Estimates for ideal, clean interfaces

orthorhombic CaCl2 (100) grown on cubic CdSe (100) / ML-estimated r2SCAN+rVV10 / W_sep: 0.36 J/m2
tetragonal Zr9S2 (001) grown on cubic ZrRu (100) / ML-estimated r2SCAN+rVV10 / W_sep: 4.68 J/m2
bcc K (110) grown on tetragonal TaAs (103) / ML-estimated r2SCAN+rVV10 / W_sep: 1.02 J/m2
Fm-3m Ag(110) on I4mm BaSrTi2O6(110) [perovskite (100)] / ML-estimated r2SCAN+rVV10 (remark: this method failed a lab check: work of separation) / W_sep: 1.13 J/m2
Fm-3m Au(100) on Fm-3m DyH2(111) / ML-estimated r2SCAN+rVV10 / W_sep: 2.42 J/m2
rhombohedral SrCeN2 (10-14) grown on cubic SrCl2 (110) / ML-estimated r2SCAN+rVV10 / W_sep: 0.7 J/m2
monoclinic Gd3BiO3 (100) grown on zinc-blende BeTe (110) / ML-estimated r2SCAN+rVV10 / W_sep: 1.11 J/m2
C15 YNi2 (110) grown on tetragonal Sr2Nb5O9 (001) / ML-estimated r2SCAN+rVV10 / W_sep: 2.57 J/m2
orthorhombic AlGaN2 (100) [wurtzite (11-20)] grown on monoclinic HfS3 (001) / ML-estimated r2SCAN+rVV10 / W_sep: 0.32 J/m2
Pt3Sn (111)/LiYF4 (112) interface / ML-estimated r2SCAN+rVV10 (remark: this method failed a lab check: a work of adhesion's change between two substrates) / W_sep: 0.45 J/m2
NiAl (110)/V-terminated V3Si (111) interface / ML-estimated r2SCAN+rVV10 (remark: this method has passed no lab check, and failed one on pairs that react) / W_sep: 3.59 J/m2
R-3m Ba3P2O8(0001) on C2/m Zn2V2O7(110) / ML-estimated r2SCAN+rVV10 / W_sep: 0.39 J/m2